Estimates from a network trained on simulations for materials that may not exist (not first-principles results).

monoclinic Ba$_{2}$Zr$_{3}$AlInPd$_{3}$ (C2/m, no. 12), neutral Al monovacancy (V$_{Al}$), Al-rich growth conditions by ML-GGA-PBEsol -> formation energy 2.55 eV
cubic Sc$_{2}$AgCr (Fm-3m, no. 225), neutral Cr monovacancy (V$_{Cr}$), Cr-rich growth conditions by ML-r²SCAN -> formation energy 0.84 eV
triclinic HfGeSe$_{4}$ (P1, no. 1), neutral Se monovacancy (V$_{Se}$), Se-rich growth conditions by ML-r2SCAN+rVV10 -> formation energy 1.51 eV
Nb12Zn3C8 (P63/mcm), neutral Zn vacancy, Zn-rich by ML-r²SCAN -> formation energy 1.82 eV